Estimated by a model fitted to DFT

ditungsten carbide (010)/Ti$_6$O(10$\bar{1}$0) interface by ML-predicted r²SCAN+rVV10 => interface separation energy 6.9 J m⁻²